Estimated by a model fitted to DFT

Calculations on a PtGe2(110)/KErS2(10-14) stack with ML-estimated r2SCAN+rVV10 (remark: this method failed a lab check: work of separation) yield a work per unit area to separate the interface into two free surfaces of 0.71 J/m^2. With ML-estimated r2SCAN+rVV10, we obtain for a W2B(001)/Ni2Ge(001) stack a work per unit area to separate the interface into two free surfaces of 5.27 J/m^2. Calculations on an YPt3(110)/V5Si3(110) stack with ML-estimated r2SCAN+rVV10 yield a work per unit area to separate the interface into two free surfaces of 4.94 J/m^2. Calculations on Fm-3m Rb2O(111) on F-43m GaAs(110) with ML-estimated r2SCAN+rVV10 yield a work per unit area to separate the interface into two free surfaces of 0.35 J/m^2. Calculations on a TbHg(110)/MoC(11-20) stack with ML-estimated r2SCAN+rVV10 yield a work per unit area to separate the interface into two free surfaces of 3.19 J/m^2. With ML-estimated r2SCAN+rVV10, we obtain for Im-3m Nb(100) on Pm-3m LaZn(110) a work per unit area to separate the interface into two free surfaces of 2.78 J/m^2. Calculations on a Pt3Ge2(100)/CaSb2O6(10-11) stack with ML-estimated r2SCAN+rVV10 (remark: this method failed a lab check: work of separation) yield a work per unit area to separate the interface into two free surfaces of 1.35 J/m^2. With ML-estimated r2SCAN+rVV10, we obtain for a Bi2TeO6(010)/CaHCl(001) stack a work per unit area to separate the interface into two free surfaces of 0.63 J/m^2.